Values estimated by a neural network (not simulated directly)

[ML-r²SCAN+rVV10] MgMnTl2Cd4SnTe9 [P21/c]: mass-specific isochoric heat capacity at 298 K = 0.199 kJ/(kg K)
[ML-r²SCAN with HSE06's shift] amorphous Sn83La17 oxide (remark: a learned potential made the glass; this method failed a lab check): optical constant n at 633 nm = 2.059
[ML-r²SCAN shifted to the HSE06 gap] YLa3C2S2 [P21]: real refractive index (589 nm) = 2.94
[ML-r²SCAN, against HSE06's band edges] magnesium beryllium selenide (Mg3BeSe4) [P-43m], gold incorporated on the magnesium sublattice: energy separation between the deepest defect level and the nearest band edge = 1.69 eV
[ML-DFT-r2SCAN] Ge3MgN3Sr3 [P63/m]: longitudinal sound velocity = 5.04 km s⁻¹
[ML-r²SCAN+rVV10] C2OSb2 [C2/m]: CB1–CB2 separation = 0.59 eV
[ML-DFT-r2SCAN] iron hafnium vanadium nitride (FeHf2VN4) [C2/m]: absolute DOS spin polarization at EF = 0.7 %
[ML-DFT-r2SCAN] Zr3V2Sn3 intermetallic [P63/mcm]: net spin moment = 0.000 μB per atom